Estimates, from a fitted model

For each compound: ML-estimated energy gap [eV]; ML-estimated Debye temperature Θ_D [kelvins]; ML-estimated relative permittivity; ML-estimated thermal conductivity [W/(m K)]; ML-estimated optical dielectric constant
Ba₂La₂Co₃.₂Cd₀.₈O₁₁ is 1.25, 380, 22.9, 2.23, 5.8
Si0.084Ge0.891In0.0175Sn0.0075 is 0.69, 348, 16.8, 6.9, 16.7
Na₀.₄Rb₀.₆CrO₂ is 2.74, 509, 10.0, 3.28, 4.10
Sr2.97La0.03Y2O6 is 5.34, 421, 20.0, 1.89, 3.62
BaLa₄Zr₄O₁₅ is 5.05, 474, 27.9, 1.68, 4.35
NaAlS₂ is 4.34, 315, 8.2, 3.18, 3.83
Ba₂CuSO₆ is 2.82, 316, 10.4, 2.15, 3.37
Li₁.₉Cu₀.₁O is 4.08, 802, 8.5, 5.9, 2.88